Estimated by a model fitted to DFT

- Ag2SO4(001) (Fddd) on top of SiSe2(100) (Ibam): ML-estimated r2SCAN+rVV10 work of separation 0.35 J/m^2
- I-42d ZnGeAs2(110) on Pm-3m PbTiO3(110): ML-estimated r2SCAN+rVV10 work of separation 1.26 J/m^2
- F-43m TiCoSb(110) on Fm-3m Tl2PtCl6(110): ML-estimated r2SCAN+rVV10 work of separation 1.58 J/m^2
- YMg(100) (Pm-3m) on top of Ti3AlC2(0001) (P63/mmc): ML-estimated r2SCAN+rVV10 work of separation 2.64 J/m^2
- P63/mmc Zr3Al3C5(0001) on P63/mmc La(0001): ML-estimated r2SCAN+rVV10 work of separation 2.2 J/m^2
- Ni2B(211) (I4/mcm) on top of YSi(001) (Cmcm): ML-estimated r2SCAN+rVV10 work of separation 3.05 J/m^2
- Co(0001) on Mo2C(111) (ζ-Fe2N structure): ML-estimated r2SCAN+rVV10 (remark: this method has passed no lab check, and failed one on pairs that react) work of separation 3.59 J/m^2
- ScPt(111) (Pm-3m) on top of MgAu(111) (Pm-3m): ML-estimated r2SCAN+rVV10 work of separation 2.95 J/m^2
- P42/mnm V8N(100) on P6/mmm VB2(10-12): ML-estimated r2SCAN+rVV10 work of separation 5.36 J/m^2
- Pnma NiSi(011) on F-43m CdTe(100): ML-estimated r2SCAN+rVV10 (remark: this method failed a lab check: work of separation) work of separation 0.81 J/m^2
- Pnma SrRuO3(100) on I4/mmm NbPd3(001): ML-estimated r2SCAN+rVV10 work of separation 3.43 J/m^2
- MnPt(001) (P4/mmm) on top of ScPd3(111) (Pm-3m): ML-estimated r2SCAN+rVV10 work of separation 3.42 J/m^2
- Ba2ZrO4(110) (I4/mmm) on top of BaZnO2(10-10) (P3121): ML-estimated r2SCAN+rVV10 work of separation 1.32 J/m^2
- F-43m InSb(110) on P-62m CaP(10-10): ML-estimated r2SCAN+rVV10 work of separation 0.98 J/m^2
- P21 HfZrO4(10-2) [ferroelectric hafnia (210)] on Pna21 CdP2(100): ML-estimated r2SCAN+rVV10 work of separation 1.17 J/m^2
- Fm-3m Ir(100) on I4/mcm AgAuF4(100): ML-estimated r2SCAN+rVV10 (remark: this method failed a lab check: work of separation) work of separation 2.31 J/m^2
- Fm-3m K2S(111) on P63mc MgTe(10-10): ML-estimated r2SCAN+rVV10 work of separation 0.48 J/m^2
- AgAlTe2(101) (I-42d) on top of C(110) (Fd-3m): ML-estimated r2SCAN+rVV10 work of separation 1.9 J/m^2
- Ti(0001) (P63/mmc) on top of LaPb3(111) (Pm-3m): ML-estimated r2SCAN+rVV10 work of separation 2.56 J/m^2
- Cu(100) (Fm-3m) on top of La3TaO7(110) (Cmcm): ML-estimated r2SCAN+rVV10 (remark: this method failed a lab check: work of separation) work of separation 0.99 J/m^2
- P6/mmm BaAg5(0001) on Pm-3m BaNbO3(110): ML-estimated r2SCAN+rVV10 work of separation 1.13 J/m^2
- PdAs2(110) (Pa-3) on top of PtTe(0001) (R-3m): ML-estimated r2SCAN+rVV10 work of separation 0.67 J/m^2
- GaSb(110) (F-43m) on top of RbTbSe2(10-14) (R-3m): ML-estimated r2SCAN+rVV10 work of separation 0.38 J/m^2
- Nb2B3(111) (Cmcm) on top of FeRh(110) (Pm-3m): ML-estimated r2SCAN+rVV10 work of separation 3.84 J/m^2